Estimates for ideal, clean interfaces

When Ti2AlN(0001) [P6_3/mmc] grown on PrCd(111) [Pm-3m] is calculated with ML-estimated r²SCAN+rVV10, the W_sep is 2.72 J/m2.
When Sr(001) on PbWO4(001) (scheelite structure) is calculated with ML-estimated r²SCAN+rVV10 (remark: this method failed a lab check: a work of adhesion's change between two substrates), the W_sep is 1.09 J/m2.
We ran ML-estimated r²SCAN+rVV10 on LiTl(110) [Pm-3m] grown on Cu(100) [Fm-3m] and found that its W_sep is 2.09 J/m2.
We ran ML-estimated r²SCAN+rVV10 on Zr2Si(101) [I4/mcm] grown on YF3(010) [Pnma] (remark: this method failed a lab check: work of separation) and found that its W_sep is 0.91 J/m2.
We ran ML-estimated r²SCAN+rVV10 on LaRu2(111) [Fd-3m] grown on IrO2(101) [P4_2/mnm] and found that its W_sep is 3.59 J/m2.
We ran ML-estimated r²SCAN+rVV10 on Ti(0001) [P6_3/mmc] grown on NbAs(101) [I4_1md] and found that its W_sep is 4.06 J/m2.
We ran ML-estimated r²SCAN+rVV10 on the N-ended TaN(10−12) (tungsten carbide type)–CoAl(110) interface (remark: this method has passed no lab check, and failed one on pairs that react) and found that its W_sep is 2.43 J/m2.
When ZnGa2O4(100) [Fd-3m] grown on VFeSb(100) [F-43m] is calculated with ML-estimated r²SCAN+rVV10, the W_sep is 2.53 J/m2.